Estimates, from a fitted model

# ML-estimated Debye temperature θ_D [K]; ML-estimated volume per atom [Å³ per atom]
Ta0.22V0.78Se2: 207, 20.4
Ti₄GaC₂O: 691, 11.88
Mo0.9V0.1: 446, 15.30
Hf2Fe3Sb2: 342, 16.34
CrTaS₄: 273, 18.54
NbTl₃Zn₃Se₅S₂: 173, 25.3
Li₀.₈₈Nb₃O₀.₈₈N₃.₁₂: 463, 10.64
Mn₂.₃Co₀.₇Sn: 323, 14.83
AlCu₃C₂: 388, 11.21
BaRhSi₃: 349, 19.31
DyN₄Sb₂: 322, 15.33
TiSbFe: 347, 17.56
Ca₂AlPt₂: 256, 21.2
Lu₃Ge₇: 301, 19.48
Fe₀.₈₃Ga₀.₁₇ (Im3̄m): 403, 12.22
CsCuHfTe3: 148, 31.5
PtBi₃: 138, 27.5
BaCu2SnS2O2: 285, 18.66
Mn₃Sn₂Te₆: 151, 28.6
LaFe0.48Ru0.32Bi2: 169, 27.2
KCoI₃: 119, 35.4
TaB₂Rh₂: 328, 11.11
CeGa₃: 277, 20.9
yttrium(III) telluride (Y₂Te₃): 207, 33.5
Ba0.92Fe4Sb9.03As3.01: 310, 21.5
EuCu₂SnSe₂O₂: 230, 18.10
Nb₀.₇Mo₀.₃Si₂: 696, 14.18
SrGe₃Au: 258, 21.3
Ta₂V₃.₆Si₀.₄: 348, 15.01
CdP₁₂Ru₄ (Im3̄): 549, 15.35
Sr₂CuSe₀.₁₅W₀.₈₅O₆: 363, 12.36
CsNi₂S₂: 198, 21.5